Approximate values: calculated results with some random noise added.

Turning to W on Hf's site next to Y on Hf's site in monoclinic HfO2 (P21/c), the approximate hybrid DFT (HSE06) association energy (energy cost of separating the pair) for neutral defects amounts to about 3.71 eV.
[approximate r2SCAN+rVV10] The work of separation (WoS) for ZrMo2(110)/V3B4(001) is 4.7 J/m².
The value we adopt for the approximate r2SCAN (VASP, relaxed) ΦBn shift of the sulfur impurity occupying germanium site 4 in plane 2, surrounded by 2 Ge and 2 Si, at an amorphous Ti0.50(Si,Ge)0.50 contact on Si0.5Ge0.5 (wide sample 1) is about -0.12 eV.
We consider Zn on Sn's site next to Zn on Sn's site in rutile SnO2 (P42/mnm) (remark: the host may rearrange around Zn_Sn–Zn_Sn(-1)), for which the approximate hybrid DFT (HSE06) association energy (energy cost of separating the pair) for Zn_Sn^- + Zn_Sn^0 → (Zn_Sn–Zn_Sn)^- is about 1.4 eV.
As for Sn in place of Ge or Si at the interface of Ge on Si0.25Ge0.75(001) (0.79×10¹⁴ per cm²) (remark: the alloy is an ordered stand-in), the segregation energy E_seg from the Si0.25Ge0.75 interior with approximate DFT (r2SCAN) comes out at about 0.00 eV.
This section concerns diffusion of Ir-site Mg via Ir vacancies in fcc iridium (Fm-3m), whose Q (diffusion) in approximate DFT (r2SCAN) is 4.7 eV.
If approximate r2SCAN+rVV10 with HSE06 band edges is used for GaSe on GaTe (remark: this method failed a lab check: barrier for holes), the resulting VBM of GaTe relative to GaSe is 0.85 eV.
The predicted lowest calculated energy vs. the NN pair (charge -1, separation 4.37 Å) for a B dopant on an Al site paired with a C dopant on a N site in wurtzite aluminium nitride (P63mc), using approximate DFT (r2SCAN), is 0.5 eV.
For reference, the approximate DFT (r2SCAN) ΔG_seg (bulk → GB) for Cd in Ir at 550 K is -0.65 eV.
With approximate hybrid DFT (HSE06), the migration energy barrier Em parallel to the (0 0 1) plane for diffusion of Zn-site Ca via Zn vacancies in wurtzite zinc monoxide (P63mc, q=-2) is 1.4 eV.
When Si_Al or Si_Ga at the Al0.25Ga0.75N/GaN(0001) interface (areal density 2.85 × 10¹⁴ cm⁻²) is treated with approximate hybrid DFT (HSE06), the segregation energy E_seg from the GaN interior is 0.03 eV.
We consider diffusion of interstitial N in zincblende aluminium arsenide (F-43m, q=-1), for which the approximate DFT (r2SCAN) migration barrier in all three dimensions is about 1.4 eV.
We report the approximate DFT (r2SCAN) segregation energy from bulk Si for O as an interstitial at the interface of GaP on Si(001) (1.69×10¹⁴ per cm²) as -0.1 eV.
